Calculated results with some random noise added

## HfSiO4 (I41/amd), first-neighbour pair formed by Si occupying one Hf site and the P-on-Si substitution
approximate HSE06 results
remark: the host may rearrange around Si_Hf(+2)
binding energy (positive if they attract) (Fermi level at the valence band's top): -0.36 eV